ML-r2SCAN+rVV10 with HSE06 band edges gives Fm-3m HfN(100) on R-3m CuAlO2(01-12) (remark: this method failed a lab check) an electron barrier of 0.86 eV.
ML-r2SCAN+rVV10 with HSE06 band edges gives the Pm-3n Nb3Te(100)/I4/mmm OsAl2(001) contact (remark: this method failed a lab check) an electron barrier of 0.44 eV.
ML-r2SCAN+rVV10 with HSE06 band edges predicts that Im-3m Fe(110) on R3m BaTiO3(11-20) (remark: this method failed a lab check) has an electron barrier of 0.24 eV.
ML-r2SCAN+rVV10 with HSE06 band edges gives the Pm-3m HfIr3(110)/P-62m CaP(10-10) contact (remark: this method failed a lab check) an electron barrier of 0.43 eV.
ML-r2SCAN+rVV10 with HSE06 band edges gives the P6/mmm CoSn(10-10)/F-43m AlAs(100) contact (remark: this method failed a lab check) an electron barrier of 1.06 eV.
ML-r2SCAN+rVV10 with HSE06 band edges predicts that the Im-3m Ta(111)/C2/m BiSe2(100) contact (remark: this method failed a lab check) has an electron barrier of 0.48 eV.
ML-r2SCAN+rVV10 with HSE06 band edges gives the I4/mcm Ta2Si(101)/Pnma NdScO3(101) contact, coincidence cell 3 (remark: this method failed a lab check; 4f levels left out) an electron barrier of 2.04 eV.
ML-r2SCAN+rVV10 with HSE06 band edges gives I4/mcm Co2B(101) on P2/c ScNbO4(010) (remark: this method failed a lab check) an electron barrier of 1.19 eV.
ML-r2SCAN+rVV10 with HSE06 band edges gives the Fm-3m Al(111)/P-3m1 Pd3P2S8(0001) contact (remark: this method failed a lab check) an electron barrier of 0.48 eV.
ML-r2SCAN+rVV10 with HSE06 band edges predicts that the R-3m Sb(0001)/Cmce BaSiN2(010) contact (remark: this method failed a lab check) has an electron barrier of 3.75 eV.
ML-r2SCAN+rVV10 with HSE06 band edges gives the Fm-3m Pt(100)/Pm-3m Ca3SnO(110) contact (remark: this method failed a lab check) an electron barrier of 0.64 eV.
ML-r2SCAN+rVV10 with HSE06 band edges predicts that the Fm-3m Pt(111)/Pnma Ca3SiO(100) contact (remark: this method failed a lab check) has an electron barrier of 0.81 eV.